Within ML-r2SCAN meta-GGA, the Ti4P3/GaN(10-10) contact is found to have a specific interfacial energy of 1.0 J m-2.
Al3Mn2V2 (No. 139) was studied in ML-r2SCAN meta-GGA, where its bulk modulus B0 equals 103 GPa.